Rough figures, taken from calculations and perturbed at random

YOF, interstitial Pd atom carrying total charge +2, rhombohedral by approximate HSE06 (remark: In r2SCAN the search met a form with two or more host atoms on other elements' sites, 2.6 eV under the path's top; The r2SCAN search in 96 sites also met a path whose top is at only about 2.2 eV) → kinetic barrier to long-range diffusion (within the (0 0 1) plane) 2.61 eV